Machine-learning estimates, not calculations

{"compound": "La-terminated La2SiO5 (010) (X1 oxyorthosilicate structure)/Al3Sc (111) interface", "method": "ML-estimated r2SCAN+rVV10", "remark": "this method failed a lab check: a work of adhesion's change between two substrates", "work of separation (WoS) [J/m^2]": 1.36}
{"compound": "tetragonal FePd (001)/orthorhombic Ti6Ge5 (010) interface", "method": "ML-estimated r2SCAN+rVV10", "work of interfacial separation [J/m^2]": 4.19}